Estimated by a model fitted to DFT

Im-3m Cs(110) on Fm-3m SrF2(111) by surrogate r2SCAN+rVV10 (remark: this method failed a lab check: work of separation) => work of separation 0.22 J/m2
titanium(10-11)/LuMg(111) junction by surrogate r2SCAN+rVV10 => work of separation 2.84 J/m2
beryllium oxide (0001)A/potassium selenide (111) junction by surrogate r2SCAN+rVV10 => work of separation 0.88 J/m2
TiTc(100)/PtCoO2(11-20) junction by surrogate r2SCAN+rVV10 => work of separation 3.95 J/m2
aluminum(110)/scandium fluoride (100) junction by surrogate r2SCAN+rVV10 (remark: this method failed a lab check: work of separation) => work of separation 0.65 J/m2
vanadium aluminum carbide (0001)/potassium tetrachloroplatinate (001) junction by surrogate r2SCAN+rVV10 (remark: this method failed a lab check: work of separation) => work of separation 0.31 J/m2
yttrium dihydride (110)/cuprous oxide (110) junction by surrogate r2SCAN+rVV10 (remark: this method failed a lab check: work of separation) => work of separation 2.78 J/m2
Pm-3m HoTl(110) on Pnma SrCaGe(001) by surrogate r2SCAN+rVV10 (remark: this method failed a lab check: work of separation) => work of separation 1.26 J/m2
niobium diboride (11-20)/AlInN2(110) [wurtzite (10-10)] junction by surrogate r2SCAN+rVV10 (remark: this method failed a lab check: work of separation) => work of separation 2.82 J/m2
dinickel silicide (100)/Ag2BaSnS4(001) junction by surrogate r2SCAN+rVV10 (remark: this method failed a lab check: work of separation) => work of separation 1.78 J/m2
TaNi3(001)/copper gallium diselenide (110) junction by surrogate r2SCAN+rVV10 (remark: this method failed a lab check: work of separation) => work of separation 2.11 J/m2
P63/mmc Ru(10-11) on Im-3m Ra(110) by surrogate r2SCAN+rVV10 => work of separation 2.22 J/m2
P-3m1 HfS2(0001) on Fm-3m LiI(111) by surrogate r2SCAN+rVV10 => work of separation 0.28 J/m2
Zr5Si3(10-10)/barium ditelluride (112) junction by surrogate r2SCAN+rVV10 (remark: this method failed a lab check: work of separation) => work of separation 2.14 J/m2
Ba2PCl(01-12)/sodium yttrium sulfide (0001) junction by surrogate r2SCAN+rVV10 => work of separation 0.95 J/m2
Sb(0001) on CaO(110) (rock salt structure) by surrogate r2SCAN+rVV10 (remark: this method failed a lab check: a work of adhesion's change between two substrates) => work of separation 0.65 J/m2
Pm-3m HoRh(100) on Fm-3m SrCl2(110) by surrogate r2SCAN+rVV10 (remark: this method failed a lab check: work of separation) => work of separation 0.77 J/m2
Cmcm ZrSi2(001) on Im-3m Mo(100) by surrogate r2SCAN+rVV10 => work of separation 4.52 J/m2
LiTl(111)/NbGa3(101) junction by surrogate r2SCAN+rVV10 => work of separation 1.83 J/m2
Cmcm ZrSi(111) on P63/mmc PdTe(10-11) by surrogate r2SCAN+rVV10 => work of separation 2.06 J/m2
VFeSb(110)/RbLaO2(10-14) junction by surrogate r2SCAN+rVV10 => work of separation 0.93 J/m2
palladium tetrafluoride (110)/AgScO2(0001) junction by surrogate r2SCAN+rVV10 => work of separation 1.67 J/m2
ditantalum nitride (10-10)/LaRu2(110) junction by surrogate r2SCAN+rVV10 => work of separation 4.17 J/m2
Pd3Sn(111)/Mo3Ge(100) junction by surrogate r2SCAN+rVV10 => work of separation 3.53 J/m2
trivanadium silicide (100)/zinc oxide (10-10) junction by surrogate r2SCAN+rVV10 (remark: this method failed a lab check: work of separation) => work of separation 2.35 J/m2
LuRh2(111)/YbHg(110) junction by surrogate r2SCAN+rVV10 => work of separation 3.03 J/m2
LuMg(100)/barium orthovanadate (01-15) junction by surrogate r2SCAN+rVV10 (remark: this method failed a lab check: work of separation) => work of separation 1.66 J/m2
lead(001) bonded to B-terminated rhenium diboride-type rhenium diboride (0001) by surrogate r2SCAN+rVV10 (remark: this method has passed no lab check, and failed one on pairs that react) => work of separation 0.92 J/m2
hafnium diboride (10-11)/vanadium monoboride (010) junction by surrogate r2SCAN+rVV10 => work of separation 5.3 J/m2
Ag3PSe4(010)/aluminum phosphide (111)A junction by surrogate r2SCAN+rVV10 => work of separation 1.1 J/m2
Hf3AlN(001)/neodymium(0001) junction by surrogate r2SCAN+rVV10 => work of separation 2.44 J/m2
diiridium phosphide (110)/TaMoN(001) junction by surrogate r2SCAN+rVV10 => work of separation 2.19 J/m2